Ag₃PbCl₂F₆ in C2/m was studied in ML-r²SCAN, where its magnetization M equals 0.06 μB/atom. SiF₃ in Cmmm was studied in ML-r2SCAN+U, where its magnetization M equals 0.00 μB/atom. Within ML-PBEsol, BaAu₉ in P6₃mc is found to have a magnetization M of 0.00 μB/atom. Ti₂₂Fe₁₆Si₃₃Ge in R3m was studied in ML-r²SCAN, where its magnetization M equals 0.00 μB/atom. Mn₂Ni₂S₅ in P-3 was studied in ML-r²SCAN, where its magnetization M equals 0.26 μB/atom. Fe3TaO4 in C2/c was studied in ML-r²SCAN, where its magnetization M equals 0.00 μB/atom. Within ML-r²SCAN, FeScGaAlN₄ in P2₁ is found to have a magnetization M of 0.00 μB/atom. Ni3As4O8 in P-421c was studied in ML-r2SCAN+U, where its magnetization M equals 0.00 μB/atom. Within ML-r²SCAN, Tb₄Co₇Ga₆ in Im-3m (remark: 4f moments left out) is found to have a magnetization M of 0.00 μB/atom. Within ML-r²SCAN, Ta₃Mo₂AuS in P-1 is found to have a magnetization M of 0.00 μB/atom. Within ML-r²SCAN, SnGe in Pmma is found to have a magnetization M of 0.00 μB/atom. Within ML-LDA, Mg₆Ti₁₀In₃Pt₂ in P-3m1 is found to have a magnetization M of 0.00 μB/atom.